Properties predicted by machine learning for materials that may not exist (not simulated directly)

compound, space group, theory, bulk modulus [GPa]
YZr3OTa3, "Pm-3m, #221", ML-r2SCAN, 136
Ba3SrRu2O9, "C2/c, #15", ML-r2SCAN, 100